Surrogate-model predictions

ZnO (P63mc), palladium migration by the interstitial mechanism, wurtzite, charge +3
functional: surrogate r2SCAN
migration barrier: 0.88 eV

CdTe (F-43m), diffusing Zr interstitials with charge +2, zinc-blende
functional: ML-HSE06
activation energy for migration: 1.29 eV

SiO2 (P3221), interstitial Cr atom, q = +1, α-quartz
functional: estimated r2SCAN
migration barrier: 0.42 eV

Al2O3 (R-3c), mobile interstitial Ag in charge state 0, corundum
functional: surrogate r2SCAN
migration enthalpy: 1.26 eV

ZrO2 (P42/nmc), Ti atom at an interstitial site in charge state 0, tetragonal
functional: estimated r2SCAN
energy barrier for diffusion (excluding formation): 1.54 eV

GeO2 (P3121), Mo migration by the interstitial mechanism, α-quartz, charge 0
functional: ML-HSE06
long-range migration barrier: 1.29 eV

silicon, Re on the Si site paired with a Si vacancy in charge state 0
functional: surrogate r2SCAN
kinetic barrier to long-range diffusion: 1.87 eV

ZrN (Fm-3m), N-site Zn with an adjacent N vacancy, rock-salt
functional: surrogate r2SCAN
migration energy: 3.56 eV

β-Si3N4, Sb in interstitial configuration in charge state +3
functional: ML-HSE06
diffusion barrier: 0.37 eV

LiTaO3, Ge_int in charge state 0, rhombohedral
functional: ML-r2SCAN
activation energy for migration: 0.69 eV

C, interstitially diffusing Zn in the +2 charge state, diamond-cubic
functional: ML-r2SCAN
rate-limiting migration barrier: 1.23 eV

zinc blende ZnTe, interstitial vanadium diffusion, q=+1
functional: surrogate HSE
migration barrier: 0.92 eV

SiC (F-43m), vacancy-mediated La_Si (V_Si partner) [-1], 3C
functional: surrogate HSE06
migration energy: 4.98 eV

Ge (Fd-3m), migration of interstitial Fe, diamond-cubic, charge +2
functional: ML-r2SCAN
activation energy for migration: 0.42 eV

HfO2 (P21/c), arsenic hopping via vacancies, monoclinic, on O's site, paired with a vacancy of O, charge -1
functional: ML-estimated r2SCAN
hopping barrier for long-range diffusion: 3.23 eV

AlAs, C_As bound to a nearest-neighbour As vacancy carrying total charge 0, zinc-blende
functional: surrogate r2SCAN
migration barrier: 2.61 eV

ZrSiO4, Cl_O–V_O complex carrying total charge +3, zircon-type
functional: estimated r2SCAN
migration barrier: 2.65 eV

InP (F-43m), Hf_int [0], zinc-blende
functional: ML-r2SCAN
activation energy for migration: 1.38 eV

Rh (Fm-3m), Te hopping via vacancies, fcc, on Rh's site, paired with a vacancy of Rh
functional: estimated r2SCAN
energy barrier for diffusion (excluding formation): 1.86 eV

SnO2, N interstitial, q = +2, rutile
functional: ML-predicted r2SCAN
hopping barrier for long-range diffusion: 1.14 eV

YOF (R-3m), interstitial Cr atom in charge state +1, rhombohedral
functional: ML-r2SCAN
migration barrier: 1.48 eV

ZnSe, S interstitial with charge 0, zinc-blende
functional: ML-predicted r2SCAN
activation energy for migration: 0.61 eV

zinc-blende ZnS, Ga_int^+1
functional: estimated HSE06
long-range migration barrier: 1 eV

AlN, interstitial Co atom carrying total charge +2, wurtzite
functional: ML-predicted HSE06
migration barrier: 1.62 eV